## La2Cd3Hg3 (space group P1)
ML-DFT-r2SCAN results
formation energy: -0.4 eV per atom

## MnAl15Zn4 (space group Amm2)
ML-DFT-r2SCAN results
formation energy: 0.0 eV per atom

## BiZrY (space group P4/nmm)
ML-r2SCAN+rVV10 results
formation energy: -0.7 eV per atom

## Pr2AlZn2B2AsPd2 (space group P4/nmm)
ML-DFT-r2SCAN results
formation energy: -0.7 eV per atom